Machine-learning estimates, not calculations

ML-HSE06 hybrid DFT run on diamond-cubic germanium (Fd-3m), interstitial vanadium adjacent to interstitial Cr (remark: shallow levels aren't counted) finished: E(+2/+1) - E_VBM = 0.15 eV
ML-predicted HSE06 hybrid DFT run on zincblende aluminum arsenide (F-43m), Te–Ag complex (Te_As–Ag_Al) (remark: shallow levels aren't counted) finished: E(+1/0) - E_VBM = 0.2 eV
ML-predicted HSE06 hybrid DFT run on HfO2 (Pca21), As on Hf's site next to Nb on Hf's site (remark: shallow levels aren't counted) finished: E(0/-1) - E_VBM = 4.03 eV
ML-predicted HSE06 hybrid DFT run on rocksalt magnesia, N–S complex (N_i–S_O) (remark: shallow levels aren't counted) finished: E(+2/+1) - E_VBM = 1.29 eV
surrogate HSE06 hybrid DFT run on beta-gallia (C2/m), Li–Cr complex (Li_i–Cr_i) finished: binding energy of the complex for Cr_i[+2] + Li_i[+1] -> (Cr_i-Li_i)[+3] (energy released on pairing) = -0.54 eV
ML-predicted HSE06 hybrid DFT run on zinc-blende GaAs (F-43m), B on Ga's site next to Ca on Ga's site finished: binding energy of the complex for neutral pair from neutral constituents (energy released on pairing) = 0.22 eV
surrogate HSE06 hybrid DFT run on HfZrO4 (HZO) (Pc), Zr–Ta complex (Zr_O–Ta_Hf), ordered alloy (remark: shallow levels aren't counted) finished: E(-3/-4) - E_VBM = 5.36 eV
ML-r2SCAN meta-GGA run on SiO2 (silicon dioxide) (P3_221), Zn_i diffusion, α-quartz, charge state +1 finished: migration barrier = 0.1 eV
ML-estimated HSE06 hybrid DFT run on α-SnO (P4/nmm), Na on Sn's site next to Re on Sn's site (remark: shallow levels aren't counted) finished: E(+1/0) - E_VBM = 0.59 eV
surrogate HSE06 hybrid DFT run on zincblende zinc(II) selenide (F-43m), N–Nb complex (N_i–Nb_Zn) finished: binding energy of the complex for Nb_Zn[+1] + N_i[-1] -> (Nb_Zn-N_i)[0] (energy released on pairing) = 1.02 eV
ML-estimated HSE06 hybrid DFT run on monoclinic zirconium oxide, Ni–In complex (Ni_i–In_Zr) finished: binding energy of the complex for In_Zr[-1] + Ni_i[+3] -> (In_Zr-Ni_i)[+2] (energy released on pairing) = 1.03 eV
estimated HSE06 hybrid DFT run on α-quartz GeO2 (P3121), La on Ge's site next to interstitial Mn finished: binding energy of the complex for neutral pair from neutral constituents (energy released on pairing) = 3.94 eV
ML-estimated HSE06 hybrid DFT run on cubic indium sesquioxide, Te–Ca complex (Te_O–Ca_In) finished: binding energy of the complex for neutral pair from neutral constituents (energy released on pairing) = 1.36 eV
surrogate HSE06 hybrid DFT run on zinc-blende SiGe (F-43m), Ba on Ge's site next to W on Ge's site, an ordered alloy (remark: shallow levels aren't counted) finished: E_CBM - E(0/-1) = 0.09 eV
estimated HSE06 hybrid DFT run on wurtzite gallium(III) nitride (P6_3mc), N–Sn complex (N_i–Sn_Ga) finished: binding energy of the complex for Sn_Ga[+1] + N_i[+1] -> (Sn_Ga-N_i)[+2] (energy released on pairing) = -0.98 eV
ML-HSE06 hybrid DFT run on diamond cubic Si (Fd-3m), Ag on Si's site next to P on Si's site (remark: shallow levels aren't counted) finished: E(+1/0) - E_VBM = 0.31 eV
ML-estimated HSE06 hybrid DFT run on hexagonal lanthanum(III) oxide, Zr–F complex (Zr_La–F_O) finished: binding energy of the complex for F_O[+1] + Zr_La[-1] -> (F_O-Zr_La)[0] (energy released on pairing) = 0.35 eV
ML-predicted HSE06 hybrid DFT run on zincblende indium(III) phosphide, vacancy–N complex (V_P–N_P) finished: binding energy of the complex for N_P[0] + V_P[-1] -> (N_P-V_P)[-1] (energy released on pairing) = 0.16 eV
ML-estimated HSE06 hybrid DFT run on rutile stannic oxide (P4_2/mnm), Co–Zr complex (Co_i–Zr_Sn) (remark: shallow levels aren't counted) finished: E(+3/+2) - E_VBM = 0.65 eV
surrogate HSE06 hybrid DFT run on fluorite calcium fluoride, H–C complex (H_i–C_Ca) finished: binding energy of the complex for C_Ca[+2] + H_i[+1] -> (C_Ca-H_i)[+3] (energy released on pairing) = 0.37 eV
ML-estimated HSE06 hybrid DFT run on 4H-silicon carbide, F–Al complex (F_C–Al_Si) (remark: shallow levels aren't counted) finished: E(+2/0) - E_VBM = 1.56 eV
ML-estimated HSE06 hybrid DFT run on CuAu-I ordered InGaAs2 (P-4m2), K–Cd complex (K_Ga–Cd_In), ordered alloy finished: binding energy of the complex for Fermi energy at mid-gap (energy released on pairing) = 0.14 eV
surrogate HSE06 hybrid DFT run on wurtzite aluminum nitride (P6_3mc), Fe–Fe complex (Fe_Al–Fe_Al) (remark: shallow levels aren't counted) finished: E(-1/-2) - E_VBM = 3.99 eV
ML-predicted HSE06 hybrid DFT run on Al2O3 (aluminium oxide) (R-3c), Zn_i diffusion, corundum, charge state 0 finished: migration barrier = 1.43 eV
estimated r2SCAN meta-GGA run on GaP (gallium(III) phosphide) (F-43m), Ta_i diffusion, zinc-blende, charge state +2 finished: migration barrier = 1.88 eV
ML-predicted r2SCAN meta-GGA run on TiO2 (titania) (I4_1/amd), Mn_i diffusion, anatase, charge state +2 finished: migration barrier = 0.77 eV
ML-estimated HSE06 hybrid DFT run on beta-silicon nitride, Fe–Zr complex (Fe_i–Zr_Si) finished: binding energy of the complex for Zr_Si[0] + Fe_i[0] -> (Zr_Si-Fe_i)[0] (energy released on pairing) = 0.66 eV
estimated HSE06 hybrid DFT run on BN (F-43m), C on B's site next to P on B's site finished: binding energy of the complex for C_B[+1] + P_B[+2] -> (C_B-P_B)[+3] (energy released on pairing) = -1.61 eV
estimated HSE06 hybrid DFT run on ZrSiO4 (I41/amd), Ga on Si's site next to Sn on Zr's site finished: binding energy of the complex for Ga_Si[+1] + Sn_Zr[0] -> (Ga_Si-Sn_Zr)[+1] (energy released on pairing) = 0.22 eV
ML-predicted HSE06 hybrid DFT run on Si2N2O (Cmc21), Al on Si's site next to interstitial Ni (remark: shallow levels aren't counted) finished: E(+1/0) - E_VBM = 1.16 eV
estimated HSE06 hybrid DFT run on cuprite dicopper oxide, Ni–F complex (Ni_i–F_i) (remark: shallow levels aren't counted) finished: E(+1/0) - E_VBM = 0.5 eV
ML-HSE06 hybrid DFT run on diamond (carbon), Cr–As complex (Cr_i–As_C) (remark: shallow levels aren't counted) finished: E(+2/+1) - E_VBM = 2.19 eV